Rough figures, taken from calculations and perturbed at random

approximate hybrid DFT (HSE06) run on HfO2 (Pca2_1, orthorhombic), (Y_Hf–V_O) defect complex finished: (-/0) charge transition level above the VBM = 4.52 eV